Learned estimates of DFT results for materials that may not exist (not simulated directly).

ML-r2SCAN meta-GGA run on W3Al2Zr4 (#5) finished: permittivity at 633 nm (ε2) = 24
ML-r2SCAN+rVV10 run on Sr6PaS2I3 (#12) finished: rms Fermi velocity = 1.9 ×10⁵ m/s
ML-r2SCAN+U run on Cr3Mn3Nb2O16 (#1) finished: elastic constant (C13) = 79 GPa
ML-r2SCAN+rVV10 run on Cs2HfIBr5 (#107) finished: electron density of states mass = 4 m_e
ML-r2SCAN meta-GGA run on W2C (#162) finished: isochoric specific heat at 298 K = 0.16 J/(g K)
ML-r2SCAN meta-GGA run on La3YZn4Pt8 (#65) finished: resistivity times mean free path = 21 ×10⁻¹⁶ Ω m²
ML-r2SCAN meta-GGA run on Ca8Si2B2Pt13Pb3 (#150) finished: absorption of a small sphere in water (400 to 700 nm) = 20 μm²/μm³
ML-r2SCAN meta-GGA run on Cu2SO3 (#58) finished: widest phonon gap = 220 cm-1
ML-r2SCAN meta-GGA run on YScMn2Al2Ga8 (#123) finished: absorption of a small sphere in water (700 to 1350 nm) = 3.9 μm²/μm³
ML-r2SCAN+rVV10 run on C26H18Br2I2CuN4O6S2 (P-1) finished: Curie Weiss temperature = -6 K
ML-r2SCAN meta-GGA run on La2PtAgZn (#11) finished: reflectance (650 nm) = 60 %
ML-r2SCAN meta-GGA run on LaAg5Se4 (#71) finished: vibrational free energy (50 K) = 15 meV/atom
ML-r2SCAN+rVV10 run on tetragonal ZrS(001) covered by tetragonal Ti5Se4(110) finished: contact potential = 0.2 eV
ML-r2SCAN meta-GGA run on Pu9Si3Ni3C5 (#12) finished: interband ε2 (1 eV) = 32
ML-r2SCAN meta-GGA run on YHfPt2Ga4 (#38) finished: elastic constant (C12) = 121 GPa
ML-r2SCAN shifted to the HSE06 gap run on AgZnPO4 (#82) finished: estimated onset above band gap = 1.00 eV